Machine-learning estimates for real and hypothetical materials.

Crystal; Functional; Remark; Formation energy [eV atom⁻¹]
amorphous Sb51Sr49 oxide; ML-r²SCAN; a learned potential made the glass; -2.42